Machine-learning estimates, not calculations

1. ferroelectric orthorhombic hafnium dioxide, complex of Cu in an interstitial position and H in an interstitial position: estimated HSE06 hybrid DFT binding energy (positive if they attract) (Cu_i(-3) + H_i(-1) → Cu_i–H_i(-4)) 0.29 eV